Calculated results with some random noise added

We ran approximate HSE06 on interstitial Sn carrying total charge +4 in LaAlO3 [R-3c] (rhombohedral) (remark: In r2SCAN a form with the displaced host atom further from the guest, or the host further rearranged, lies up to 0.5 eV below the lowest compact form) and found that its rate-limiting migration barrier (in all three dimensions) is 2.85 eV.
We ran approximate HSE06 on silicon at a hafnium site next to a tantalum atom occupying a hafnium site in polar orthorhombic HfO2 (remark: the host may rearrange around Si_Hf–Ta_Hf(+3)) and found that its +3/+2 level below the conduction band minimum is 5.9 eV.
When vacancy-assisted Mn on Ti sites (with V_Ti) in C54 TiSi2 is calculated with approximate r2SCAN, the migration barrier (along [0 1 1]) is 4.08 eV.
We ran approximate HSE06 on Si vacancy in β-Si3N4 (remark: v_Si can rearrange into a lower defect) and found that its transition level for -2/-3 relative to the VBM is 3.4 eV.
When one S atom in place of a host O atom directly beside F at an interstitial site in alpha-quartz SiO2 is calculated with approximate HSE06 (remark: S_O–F_i(+3) can rearrange into a lower defect; S_O–F_i(+3) may not be converged; the host may rearrange around S_O–F_i(+3); S_O(+2) may not be converged; the host may rearrange around S_O(+2); F_i(+1) can rearrange into a lower defect; F_i can rearrange into a lower defect), the charge-conserving binding energy for S_O(+2) + F_i(+1) → S_O–F_i(+3) is 2.07 eV.
When a C atom at an interstitial site in C [Fd-3m] is calculated with approximate HSE06, the ε(0/-1) above the valence band maximum is 4.52 eV.
We ran approximate HSE06 on a Ge_Si substitution paired with a C_i interstitial in silicon and found that its transition level below conduction band (0/-1) is 0.77 eV.
When the Ga_Zn-V_O pair in wurtzite ZnO is calculated with approximate HSE06, the binding energy (positive if they attract) (Ga_Zn(+1) + v_O(0) → Ga_Zn–v_O(+1)) is -0.35 eV.
When the C_B-H_i pair in cubic BN is calculated with approximate HSE06, the fixed-charge binding energy for C_B(+1) + H_i(0) → C_B–H_i(+1) is 2.06 eV.
We ran approximate r2SCAN on Zr_int in the +2 charge state in Sc2O3 [Ia-3] (bixbyite) and found that its long-range migration barrier (in all three dimensions) is 1.78 eV.
When the Cl_Te substitutional defect in the first coordination shell of the Cl_Te substitutional defect in zinc-blende ZnTe is calculated with approximate HSE06, the complex binding energy for total charge +2 is -0.2 eV.
When vacancy-mediated Si diffusion in BAs [F-43m] (zinc-blende, on B's site, paired with a vacancy of B, charge -2) is calculated with approximate r2SCAN, the rate-limiting migration barrier (in all three dimensions) is 3.75 eV.
When substitutional Cu on the Ga site as a nearest neighbour of B substituting for Ga in zinc-blende GaAs is calculated with approximate HSE06, the binding energy of the neutral pair is -0.09 eV.
We ran approximate HSE06 on the F_O-Hf_Zr pair in monoclinic ZrO2 and found that its binding energy of the neutral pair is 0.22 eV.
We ran approximate HSE06 on the Y_Ti-Y_Ti complex in anatase TiO2 and found that its depth of the 0/-1 level below the CBM is 2.35 eV.
When one Zn atom in place of a host Ga atom with a vacant Ga site as its nearest neighbour in zinc-blende GaSb is calculated with approximate HSE06, the pair binding energy at total charge -4 is -0.53 eV.
We ran approximate HSE06 on the In vacancy with the H_i defect as its nearest neighbour in bixbyite In2O3 (remark: the host may rearrange around v_In–H_i(+1)) and found that its binding energy of the complex formed via v_In(0) + H_i(+1) → v_In–H_i(+1) is 1.58 eV.
When one O atom in an interstitial position in the first coordination shell of Si on the Al sublattice in alpha-Al2O3 [R-3c] is calculated with approximate HSE06, the defect-pair binding energy for Si_Al(+1) + O_i(-2) → Si_Al–O_i(-1) is 1.52 eV.
We ran approximate r2SCAN on vacancy-mediated Ti diffusion in AlAs [F-43m] (zinc-blende, on Al's site, paired with a vacancy of Al, charge -2) and found that its migration enthalpy (in all three dimensions) is 1.92 eV.
We ran approximate HSE06 on As on Ge's site next to Sb on Ge's site in diamond-cubic Ge [Fd-3m] and found that its +2/0 charge-state transition energy above the VBM is 0.73 eV.
When Si on the C site beside substitutional Si on the C sublattice in 4H-SiC is calculated with approximate HSE06, the transition level above valence band (+2/+1) is 1.26 eV.
When a nearest-neighbor pair of Zn at a Ga site and Al replacing a Ga atom in monoclinic Ga2O3 is calculated with approximate HSE06, the transition level below conduction band (0/-1) is 2.97 eV.
When Mo on W's site next to O on S's site in 2H-WS2 is calculated with approximate HSE06, the neutral complex dissociation energy is 0.12 eV.
We ran approximate HSE06 on In on Ga's site next to a vacancy of N in wurtzite GaN and found that its binding energy, neutral complex from neutral partners is 0.28 eV.
When a complex of C at a N site and a vacancy on the Al site in wurtzite AlN [P63mc] is calculated with approximate HSE06 (remark: C_N–v_Al(-4) may not be converged; C_N–v_Al can rearrange into a lower defect; v_Al can rearrange into a lower defect), the fixed-charge binding energy (q = -4) is -1.78 eV.
When a complex of Zr in place of one Y atom and a Zr_Y substitution in cubic Y2O3 [Ia-3] is calculated with approximate HSE06, the reaction energy gain for Zr_Y(-1) + Zr_Y(-1) → Zr_Y–Zr_Y(-2) is 0.01 eV.
We ran approximate HSE06 on the P_Te substitutional defect and a single Cd vacancy on neighbouring sites in zinc-blende CdTe [F-43m] (remark: the host may rearrange around P_Te–v_Cd(-1); P_Te–v_Cd can rearrange into a lower defect) and found that its binding energy evaluated at mid-gap is -0.26 eV.
We ran approximate r2SCAN on the +1 state of Ag in interstitial configuration in YF3 (orthorhombic) and found that its migration barrier (along [0 1 0]) is 0.89 eV.
When Ta on Hf's site next to Y on Zr's site in HfZrO4 [Pc] (an ordered alloy) is calculated with approximate HSE06, the position of the 0/-1 level above the VBM is 5.08 eV.
When the Pd interstitial with charge 0 in litharge-type SnO is calculated with approximate r2SCAN, the diffusion barrier (within the (0 0 1) plane) is 0.26 eV.
When the Sb-on-Sn substitution and the Sb-on-Sn substitution on neighbouring sites in rutile SnO2 [P42/mnm] is calculated with approximate HSE06, the binding energy (positive if they attract) (Sb_Sn(+1) + Sb_Sn(+1) → Sb_Sn–Sb_Sn(+2)) is -0.61 eV.
When the -1 state of Cl(i) in LiTaO3 (rhombohedral) is calculated with approximate HSE06 (remark: In r2SCAN another form that isn't compact lies up to 0.3 eV below the one that the barrier counts from), the kinetic barrier to long-range diffusion (in all three dimensions) is 1.34 eV.